Machine-learning estimates, not calculations

A K_{C}-P_{Si} pair in 4H-carborundum was studied in ML-estimated hybrid DFT (HSE06), where its binding energy (positive if they attract) (K_C(+3) + P_Si(+1) → K_C–P_Si(+4)) equals -0.45 eV.
A pair made of copper at an interstitial site and vanadium at an interstitial site in ferroelectric orthorhombic hafnium(IV) oxide was studied in ML-predicted hybrid DFT (HSE06), where its binding energy (positive if they attract) (Cu_i(+2) + vanadium_i(+3) → Cu_i–vanadium_i(+5)) equals -0.82 eV.